Estimates, from a fitted model

For each compound: ML-estimated Debye temperature [kelvin]; ML-estimated bulk modulus K [GPa]; ML-estimated volume per atom [Å³]; ML-estimated rigidity [GPa]
cubic PtSnZr (F-43m) is 320 140 21.2 70
Ce0.2Bi1.8S3 is 204 42 25.2 21.4
Pt6TiHf is 310 250 15.30 115
Tl2S3 is 142 24 25.8 10.0
Ni4BaAs6 is 281 80 17.84 41.1
Pd3La3Rb5Se10 is 184 31 30.1 15.9
Cu0.05ZrTe0.75S2.25 (P21/m) is 245 44 23.4 22.4
NiNb4Se8 is 263 78 19.82 44.2
Nb3MoS6 is 428 120 17.43 75
YLiTe2 is 213 33 28.6 20.8
orthorhombic SmP2BrO9 (Pbcm) is 358 53 14.08 29.2
PdCoLa is 192 90 18.79 26.0
CrSCl is 296 20 20.0 20.1
FeRhAs is 292 160 13.80 55
CeRb3Br6 is 133 14 40.4 6.5
Sm2Zr4O is 246 90 22.2 40.9
PtAs is 196 150 17.02 34.1
L21 CrRu2Si is 535 270 12.70 145
ZrTaNb (Im-3m) is 196 140 19.91 32.1
YPd4 is 289 150 16.93 54
InSr is 189 29 33.9 15.9
CaPb2B2O8 is 360 110 12.08 43.3
CaGe2Bi2O8 is 326 69 14.40 35.2
Pd2CoTe2 is 213 90 18.32 33.0